Output of a DFT surrogate (not first-principles results):

Calculations on Al₂Ge₂O₇ (C2/m) with ML-r2SCAN yield an electronic dielectric constant of 3.16.

With ML-r²SCAN+U, we obtain for CoLiBr₂Cl (Amm2) a predicted energy band gap of 2.67 eV.

Calculations on a (0 0 1)-oriented surface of lithium tin nitride LiSnN (P4/nmm) with ML-r²SCAN+rVV10 yield a WF of 4.08 eV.

Calculations on the NaNb₀.₇₅Sb₀.₂₅O₃/BiAl₀.₅Y₀.₅O₃ interface on a (001) Ba₀.₅Sr₀.₅Sn₀.₂₅Ge₀.₇₅O₃ substrate with an ML model of a dielectric-dependent hybrid + SOC (remark: this method failed a lab check) yield a barrier height for electrons going from NaNb₀.₇₅Sb₀.₂₅O₃ to BiAl₀.₅Y₀.₅O₃ of 0.69 eV.

With ML-r²SCAN+U, we obtain for the (010) surface of Lu2Co(SO4)2(TeO3)2 (P-1) (from the bulk band edges) an E_vac − E_VBM of 6.94 eV.

Calculations on Sr8Ti5Ga2P3N3 (Cmce) with ML-r2SCAN yield a plasma energy ħω_p of 1.39 eV.

With ML-r²SCAN+rVV10 with HSE06 band edges, we obtain for tetragonal Sm₂O₂Te(101) grown on tetragonal BaHfN₂(001), fit 2 (remark: 4f levels left out) a barrier height for holes going from Sm₂O₂Te to BaHfN₂ of 0.15 eV.

Calculations on RuAl(110) on GeO2(110) (rutile structure) with ML-r²SCAN+rVV10 (remark: this method failed a lab check) yield a separation work of 1.60 J m⁻².

With ML-r²SCAN+U, we obtain for a (0 0 1)-oriented surface of MnBe₂Y₂Si₂O₁₀ (P2₁/c) an E_vac − E_VBM of 5.26 eV.

With ML-r²SCAN+rVV10, we obtain for a-Al₀.₄₅Si₀.₂₅Y₀.₂₅B₀.₀₅O₁.₀₄₅N₀.₃₈₇ (remark: a learned potential made the glass) a density (d) of 3.58 g/cm^3.

With ML-r²SCAN+rVV10, we obtain for the beryllium indium aluminum sulfide BeInAlS₄ (I-4) a mh* of 1.38 m_e.

With ML-r2SCAN, we obtain for Mn₃CaSr₂K₆H₁₈ (P-1) an electron effective mass m* of 2.8 m_e.

With ML-r2SCAN, we obtain for the samarium ruthenium boride SmRu₄B₄ (I4₁/acd) (remark: 4f levels left out) a predicted energy band gap of 0.00 eV.

Calculations on Co5Os3 (Cmmm) with ML-r2SCAN yield a compression modulus of 258 GPa.

With ML-HSE06, we obtain for a (1 0 -2)-oriented surface of AgO₂F₃ (P2/m) (from the bulk band edges) an E_vac − E_VBM of 9.01 eV.

With ML-r2SCAN, we obtain for the Sr-Ga-Sn compound SrGaSn₅ (P1) a ΔHf of -0.20 eV per atom.

With ML-r²SCAN with HSE06 band edges, we obtain for an Au interstitial (Auᵢ) in scandium gold germanide ScAuGe (F-43m) (remark: further charges may be stable) a (0/+1) level relative to the valence band maximum of 0.31 eV.

Calculations on Y(0001) on top of Ta-ended TaN(0001) (tungsten carbide type) with ML-r²SCAN+rVV10 (remark: this method failed a lab check) yield a separation work of 3.56 J m⁻².

With ML-r²SCAN+U, we obtain for the (211) surface of Tm3AlO6 (Pmm2) (remark: 4f levels left out) an E_vac − E_VBM of 5.69 eV.

With ML-r2SCAN, we obtain for CaSn2(OH)6·2H2O (P21/c) an electron effective mass m* of 1.10 m_e.

Calculations on a (10-17)-oriented surface of Nb₂Ti₃B₄N₄ (R-3m) with ML-PBEsol yield a surface energy per unit area of 2.39 J m⁻².

With an ML model of the study of a defect (r²SCAN+rVV10, against HSE06's band edges), we obtain for a substitutional Mn impurity at the Al site (MnAl) in copper aluminum sulfide CuAlS₂ (I-42d) (remark: further charges may be stable) a defect formation energy at mid-gap under the most favorable growth conditions of -0.34 eV.

Calculations on MgH4C4O6 (C2/c) with ML-r2SCAN (remark: without LO-TO splitting) yield a highest optical phonon frequency at Γ of 3326 cm⁻¹.

Calculations on β-Al1.5In0.5O3/β-Ga2O3 on β-Al0.75In0.5Ga0.75O3(010) with an ML model of a dielectric-dependent hybrid + SOC (remark: this method failed a lab check) yield a barrier height for holes going from β-Al₁.₅In₀.₅O₃ to β-Ga₂O₃ of -0.28 eV.

Calculations on a substitutional Mg impurity at the Ga site (MgGa) in ordered GaAs₀.₂₅P₀.₇₅ (F-43m) with ML-r²SCAN with HSE06 band edges (remark: further charges may be stable) yield a (-1/0) level relative to the valence band maximum of 0.04 eV.

With ML-r2SCAN, we obtain for a (11-22)-oriented surface of strontium nickel gold phosphide Sr₂NiAuP₂ (P-6m2) a WF of 3.32 eV.

With ML-r2SCAN, we obtain for a (1 0 2)-oriented surface of cobalt nickel germanide Co₂NiGe₃ (Pnma) a surface energy per unit area of 1.63 J m⁻².

With ML-r²SCAN+rVV10, we obtain for HgAg₂SiSe₃S (P-31m) a modulus of rigidity of 12.6 GPa.

With an ML model of the study of a defect (r²SCAN, against HSE06's band edges, with one trapped carrier's self-interaction removed), we obtain for a P interstitial (Pᵢ) in zinc titanium oxide Zn₂TiO₄ (Imma) (remark: further charges may be stable) a defect formation energy at mid-gap under the most favorable growth conditions of -1.15 eV.

With ML-r²SCAN+rVV10 with HSE06 band edges, we obtain for As on Te's site in AgCdAlTe3 (Cm) (in the growth that favours it most) (remark: further charges may be stable) a defect formation energy E^f for a mid-gap Fermi level of 0.34 eV.

Calculations on the francium zinc phosphide FrZn₂P₂ (Amm2) with ML-r2SCAN yield a ΔHf of -0.41 eV per atom.

Calculations on NbRb₂O₃F (Cm) with ML-HSE06 yield a predicted energy band gap of 3.99 eV.